Estimated by a model fitted to DFT

ML-predicted r²SCAN+rVV10 predicts that P213 PdGa(110) on Pnna GeAsSe(001) (remark: this method failed a lab check: work of separation) has a work of separation of 0.88 J/m². ML-predicted r²SCAN+rVV10 gives zirconium dodecaboride (110) [Fm-3m] deposited on chromium(100) [Im-3m] a work of separation of 5.56 J/m².